{"compound": "Ta4AlGaPt18", "space_group": "P42/mmc", "method": "ML-r2SCAN", "resistivity times mean free path along worst axis [×10⁻¹⁶ Ω m²]": 52}
{"compound": "Pb₂O(PoO₄)", "space_group": "C2/m", "method": "ML-r2SCAN", "zero point energy [meV/atom]": 49.4}
{"compound": "Cr₃Ga₉AgPb₆O₃₀", "space_group": "I4/mmm", "method": "ML-r2SCAN+U", "Young's modulus [GPa]": 158}
{"compound": "CsCa(SiO3)F", "space_group": "P-62m", "method": "ML-r2SCAN shifted to the HSE06 gap", "onset of direct absorption at 10 per μm [eV]": 8.00}
{"compound": "ErCrO3", "space_group": "P213", "method": "ML-r2SCAN+U", "remark": "4f levels left out", "estimated gap slope with log volume [eV]": -1.72}
{"compound": "barium chromium oxide (Ba₃Cr₂O₇)", "space_group": "I4/mmm", "method": "ML-r2SCAN+U", "elastic constant (C13) [GPa]": 77}
{"compound": "yttrium titanium silicide (YTiSi)", "space_group": "I4/mmm", "method": "ML-r2SCAN", "elastic constant (C12) [GPa]": 74}
{"compound": "C₇H₉ClN₄O₄S", "space_group": "P1̄", "method": "ML-r2SCAN+rVV10 shifted to the HSE06 gap", "estimated onset above band gap [eV]": 0.054}
{"compound": "Ca₂Pt₃CuGa₄ intermetallic", "space_group": "P3", "method": "ML-r2SCAN", "interband ε2 (0.5 eV)": 103}
{"compound": "NiRuPt₂ intermetallic", "space_group": "P4/mmm", "method": "ML-r2SCAN", "reflectance (450 nm) [%]": 72.7}
{"compound": "NaLi₂Ca₃Zn₆F₂₁", "space_group": "R3̄m", "method": "ML-r2SCAN shifted to the HSE06 gap", "refractive index at long wavelengths": 1.459}
{"compound": "In₀.₅₆₂₅Al₀.₁₂₅Ga₀.₃₁₂₅Sb/In₀.₆₂₅Ga₀.₃₇₅As₀.₅Sb₀.₅ heterostructure, pseudomorphic on In₀.₃₇₅Al₀.₆₂₅As(001)", "method": "ML-HSE06 + SOC", "estimated first layer's gap [eV]": 0.349}
{"compound": "B₁₀H₆N₈", "space_group": "P2₁/c", "method": "ML-r2SCAN + SOC", "conduction spin splitting [meV]": 0.0}
{"compound": "PdRh2S4", "space_group": "Fd-3m", "system": "at 300 K", "method": "ML-r2SCAN", "frequency below which heat is carried (90%) [cm-1]": 141}
{"compound": "Nb₄N₃I₁₁", "space_group": "R3", "method": "ML-r2SCAN + SOC", "r2SCAN gap with the coupling [eV]": 0.82}
{"compound": "MgCoIn₄ intermetallic", "space_group": "I4/mcm", "method": "ML-r2SCAN", "interband ε2 (1.5 eV)": 35.5}
{"compound": "BaP₂TeS₈", "space_group": "R3̄", "method": "ML-r2SCAN", "cohesive energy with spin-orbit coupling [eV/atom]": 3.43}
{"compound": "Sc₂Si₄O₁₁", "space_group": "C2/c", "system": "(201̄) surface plane", "method": "ML-r2SCAN", "filled surface states above valence top [eV]": 0.58}
{"compound": "NiIn₂GeO₆", "space_group": "C222₁", "method": "ML-r2SCAN+U", "vibrational free energy (298 K) [meV/atom]": 42}
{"compound": "ZrCu₇Ga₅ intermetallic", "space_group": "Imm2", "method": "ML-r2SCAN", "mean phonon frequency [cm-1]": 158}
{"compound": "indium chromium telluride (InCr₄Te₈)", "space_group": "R3m", "method": "ML-r2SCAN", "magnetisation [T]": 0.361}
{"compound": "Li₂La₂Ge₃O₁₀", "space_group": "I4/mmm", "method": "ML-r2SCAN", "minimum lattice thermal conductivity [W/(m K)]": 1.53}
{"compound": "InSSe", "space_group": "Pnma", "method": "ML-r2SCAN+rVV10", "Debye temperature of the mean phonon frequency [K]": 313}
{"compound": "CaOs₂SO₇", "space_group": "P3̄m1", "method": "ML-r2SCAN+U", "largest atomic moment [μB]": 0.79}